ML-r²SCAN with HSE06 band edges predicts that the InAs(100)–HfGa₃ interface (remark: this method failed a lab check) has a hole Schottky barrier of 0.73 eV.
ML-r²SCAN with HSE06 band edges predicts that the GaP(100)–V₃Ge interface (remark: this method failed a lab check) has a hole Schottky barrier of 1.07 eV.
ML-r²SCAN with HSE06 band edges predicts that the In₂AsP(001)–TaV₂ interface (remark: this method failed a lab check) has a hole Schottky barrier of 0.72 eV.
ML-r²SCAN with HSE06 band edges predicts that the AlGaN₂(000-1)–ScB₂ interface (remark: this method failed a lab check) has a hole Schottky barrier of 3.40 eV.
ML-r²SCAN with HSE06 band edges gives the AlN(000-1)–Li interface (remark: this method failed a lab check) a hole Schottky barrier of 3.37 eV.
ML-r²SCAN with HSE06 band edges gives the AlGaN₂(000-1)–Cu interface (remark: this method failed a lab check) a hole Schottky barrier of 1.48 eV.
ML-r²SCAN with HSE06 band edges predicts that LaPd5 on InAlAs2(110) (remark: this method failed a lab check) has a hole Schottky barrier of 0.77 eV.
ML-r²SCAN with HSE06 band edges predicts that CaSi on diamond(110) (remark: this method failed a lab check) has a hole Schottky barrier of 1.29 eV.
ML-r²SCAN with HSE06 band edges predicts that PtBi2 on 6H-SiC(0001) (remark: this method failed a lab check) has a hole Schottky barrier of 1.67 eV.
ML-r²SCAN with HSE06 band edges predicts that the Si(100)–NbCrN interface, with F segregation (remark: this method failed a lab check) has a hole Schottky barrier of 0.56 eV.
ML-r²SCAN with HSE06 band edges gives the AlGaAs₂(001)–Ta₂AlC interface (remark: this method failed a lab check) a hole Schottky barrier of 1.02 eV.
ML-r²SCAN with HSE06 band edges gives the diamond(100)–Nb₂Se interface (remark: this method failed a lab check) a hole Schottky barrier of 1.33 eV.
ML-r²SCAN with HSE06 band edges gives TiB2 on β-Ga2O3(-201) (remark: this method failed a lab check) a hole Schottky barrier of 4.41 eV.
ML-r²SCAN with HSE06 band edges predicts that VAu2 on ZnO(10-10) (remark: this method failed a lab check) has a hole Schottky barrier of 2.62 eV.
ML-r²SCAN with HSE06 band edges gives the ZnO(000-1)–Nb₄N₅ interface (remark: this method failed a lab check) a hole Schottky barrier of 2.31 eV.
ML-r²SCAN with HSE06 band edges gives the GaN(000-1)–Y interface (remark: this method failed a lab check) a hole Schottky barrier of 2.87 eV.
ML-r²SCAN with HSE06 band edges gives the CdZnTe₂(001)–ZrNi₂Ga interface (remark: this method failed a lab check) a hole Schottky barrier of 0.88 eV.
ML-r²SCAN with HSE06 band edges gives the BAs(110)–Hf₂Pd interface (remark: this method failed a lab check) a hole Schottky barrier of 0.49 eV.
ML-r²SCAN with HSE06 band edges predicts that the c-BN(110)–LaH₂ interface (remark: this method failed a lab check) has a hole Schottky barrier of 3.66 eV.
ML-r²SCAN with HSE06 band edges gives the ZnO(10-10)–YAs interface (remark: this method failed a lab check) a hole Schottky barrier of 2.60 eV.
ML-r²SCAN with HSE06 band edges predicts that the 4H-SiC(000-1)–Pt₃Si interface (remark: this method failed a lab check) has a hole Schottky barrier of 2.13 eV.
ML-r²SCAN with HSE06 band edges gives the c-BN(001)–Ni₂Si interface (remark: this method failed a lab check) a hole Schottky barrier of 2.53 eV.
ML-r²SCAN with HSE06 band edges predicts that the Ge(110)–ReO₃ interface (remark: this method failed a lab check) has a hole Schottky barrier of 0.19 eV.
ML-r²SCAN with HSE06 band edges gives the AlN(10-10)–VZn₃ interface (remark: this method failed a lab check) a hole Schottky barrier of 2.95 eV.
ML-r²SCAN with HSE06 band edges gives IrO2 on Si(001), with segregated Er (remark: this method failed a lab check; 4f levels left out) a hole Schottky barrier of 0.58 eV.
ML-r²SCAN with HSE06 band edges predicts that the BP(001)–Lu₅Si₃ interface (remark: this method failed a lab check) has a hole Schottky barrier of 1.21 eV.
ML-r²SCAN with HSE06 band edges predicts that the ZnO(000-1)–AuAl₂ interface (remark: this method failed a lab check) has a hole Schottky barrier of 2.41 eV.
ML-r²SCAN with HSE06 band edges gives the AlGaN₂(10-10)–Mo₂B interface (remark: this method failed a lab check) a hole Schottky barrier of 2.65 eV.
ML-r²SCAN with HSE06 band edges gives the 6H-SiC(0001)–Zr₂Rh interface (remark: this method failed a lab check) a hole Schottky barrier of 1.96 eV.
ML-r²SCAN with HSE06 band edges predicts that the 4H-SiC(000-1)–HfCo interface (remark: this method failed a lab check) has a hole Schottky barrier of 1.60 eV.
ML-r²SCAN with HSE06 band edges gives the BAs(001)–TaNi₃ interface (remark: this method failed a lab check) a hole Schottky barrier of 0.42 eV.
ML-r²SCAN with HSE06 band edges predicts that the In₂AsP(001)–PdBi₂ interface (remark: this method failed a lab check) has a hole Schottky barrier of 0.70 eV.